Q: What does ML-r2SCAN give for ScAs on GaN(0001)?
A: The interface energy per unit area is 0.90 J/m^2.

Task: estimate the ML-r2SCAN result for β-Ga2O3 (001) contacted by Hf3Ge2.
Answer: interface energy per unit area -2.29 J/m^2

Task: estimate the ML-r2SCAN result for Y2C on SiGe(110).
Answer: interface energy per unit area -0.66 J/m^2

Q: What does ML-r2SCAN give for Zr2Ag on ZnO(0001)?
A: The interface energy per unit area is -4.77 J/m^2.

Task: estimate the ML-r2SCAN result for Si (110) contacted by Ti3AlC2, with interfacial Zn.
Answer: interface energy per unit area -0.75 J/m^2

Q: What does ML-r2SCAN give for ZnO (0001) contacted by YAg?
A: The interface energy per unit area is -5.09 J/m^2.

Q: What does ML-r2SCAN give for ErPt2 on ZnO(10-10)?
A: The interface energy per unit area is -1.26 J/m^2.

Q: What does ML-r2SCAN give for BP (001) contacted by ScAl3?
A: The interface energy per unit area is 1.12 J/m^2.

Task: estimate the ML-r2SCAN result for LaB6 on Si(111), with segregated Sn.
Answer: interface energy per unit area 1.44 J/m^2

Q: What does ML-r2SCAN give for AlN (000-1) contacted by V2B3?
A: The interface energy per unit area is 3.09 J/m^2.

Task: estimate the ML-r2SCAN result for ZnSe (001) contacted by VSi2.
Answer: interface energy per unit area 1.66 J/m^2

Q: What does ML-r2SCAN give for BeTe (001) contacted by WC?
A: The interface energy per unit area is 2.83 J/m^2.